Estimates for ideal, clean interfaces

Cu<sub>2</sub>CdSnTe<sub>4</sub>(001) (I-42m) covered by YZn(111) (Pm-3m)
functional: estimated r2SCAN+rVV10
remark: this method failed a lab check: work of separation
work of separation: 2.4 J/m²